Approximate values: calculated results with some random noise added.

The approximate r2SCAN data give the single-vacancy formation energy for diffusion of the Mn_W-V_W complex in W (Im-3m, bcc) as 4.0 eV.
If you need the Eb (positive if bound) for neutral pair from neutral constituents for the Y_Al-Cl_O associate in α-Al2O3 (R-3c), approximate HSE06 gives 0.90 eV.
Applied to a film of crystalline TaTiN2 on a-HfSiO4, interfacial oxygen 2 nm⁻² (remark: a learned potential made the glass), approximate r2SCAN gives the W_sep (unrelaxed) as 1.8 J/m2.
The approximate r2SCAN functional places the E_seg (relative to bulk Si0.5Ge0.5) for a substitutional Se impurity (Ge or Si site) at the Si0.5Ge0.5-on-Si(111) interface (2D concentration of 0.65×10¹⁴ atoms per cm²) (remark: the alloy is an ordered stand-in) at -0.08 eV.
